Estimates for ideal, clean interfaces

crystal & theory & remark & interfacial work of separation [J/m^2] \\
\hline
P63/mmc hafnium(0001)/Fddd titanium digermanide (001) interface & ML-predicted r2SCAN+rVV10 & - & 3.75 \\
P63/mmc Ti2AlC(0001)/Pm-3m Ba3SnO(100) interface & ML-predicted r2SCAN+rVV10 & - & 2 \\
Fd-3m LaRh2(110)/F-43m beryllium telluride (110) interface & ML-predicted r2SCAN+rVV10 & this method failed a lab check: work of separation & 1.67 \\
Fddd TiGe2(111) on I4/mmm La2BiO2(103) & ML-predicted r2SCAN+rVV10 & - & 1.09 \\
Pm-3m FeNi3(110)/Fm-3m tin telluride (110) interface & ML-predicted r2SCAN+rVV10 & this method failed a lab check: work of separation & 2.26 \\
F-43m boron phosphide (110)/Immm RbO(001) interface & ML-predicted r2SCAN+rVV10 & - & 0.41 \\
Im-3m lithium(110)/Pnma dicalcium silicide (011) interface & ML-predicted r2SCAN+rVV10 & this method failed a lab check: work of separation & 1.03 \\
I41md tantalum phosphide (103)/P42/mnm dititanium nitride (111) interface & ML-predicted r2SCAN+rVV10 & - & 3.65 \\
Cmcm yttrium monosilicide (001)/P4/mmm PdHg(111) interface & ML-predicted r2SCAN+rVV10 & - & 2.65 \\
P6/mmm YB2(11-20) on P4/mmm TiAlN2(110) [rock salt (100)] & ML-predicted r2SCAN+rVV10 & - & 2.04 \\
Pm-3m YZn(111) on F-43m BeS(110) & ML-predicted r2SCAN+rVV10 & this method failed a lab check: work of separation & 0.94 \\
P63/mmc Tc(0001) on R-3m RbErS2(10-14) & ML-predicted r2SCAN+rVV10 & this method failed a lab check: work of separation & 1.34 \\